Surrogate-model predictions

estimated r2SCAN+rVV10 gives tetragonal TaO2(100) grown on cubic Mo3Si(100) an ideal work of separation (W_sep) of 2.75 J m⁻².
estimated r2SCAN+rVV10 predicts that R-3m Ca2PI(0001) on I4/mmm BaO2(110) has an ideal work of separation (W_sep) of 0.18 J m⁻².
estimated r2SCAN+rVV10 gives tetragonal CuAu(001) grown on tetragonal CdSnAs2(110) (remark: this method failed a lab check: work of separation) an ideal work of separation (W_sep) of 1.98 J m⁻².
estimated r2SCAN+rVV10 gives rhombohedral YOF(01-12) grown on orthorhombic MoO3(100) an ideal work of separation (W_sep) of 0.22 J m⁻².